{"compound": "Hf2Pt6Sb", "space_group": "C2/m, monoclinic", "method": "ML-r²SCAN+rVV10", "DOS at the Fermi level [per eV per atom]": 0.331}
{"compound": "MgO3Os", "space_group": "Pnma, orthorhombic", "method": "ML-r2SCAN", "DOS at the Fermi level [per eV per atom]": 0.229}
{"compound": "Pd2RhZr3", "space_group": "Cmmm, orthorhombic", "method": "ML-r2SCAN", "DOS at the Fermi level [per eV per atom]": 0.94}
{"compound": "SrRhZn", "space_group": "Immm", "method": "ML-r2SCAN", "DOS at the Fermi level [per eV per atom]": 0.374}
{"compound": "Au2FeIn", "space_group": "I4/mmm, tetragonal", "method": "ML-r2SCAN", "DOS at the Fermi level [per eV per atom]": 0.407}
{"compound": "Al5CaCr6Zr6", "space_group": "P4mm, tetragonal", "method": "ML-r2SCAN", "DOS at the Fermi level [per eV per atom]": 0.451}
{"compound": "ZrNbMoS5", "space_group": "P3m1", "method": "ML-r²SCAN+rVV10", "DOS at the Fermi level [per eV per atom]": 0.299}
{"compound": "In4MgNi", "space_group": "Cmcm, orthorhombic", "method": "ML-r²SCAN+rVV10", "DOS at the Fermi level [per eV per atom]": 0.328}